crystal  symmetry  method  remark  result
amorphous C65B35 at 2.788 g/cm³  -  ML-r²SCAN+rVV10  a learned potential made the glass  formation energy E_f 0.48 eV per atom
LiMg6AlO8  Fm-3m  ML-r2SCAN meta-GGA  -  hole effective mass m_p* 2.90 mₑ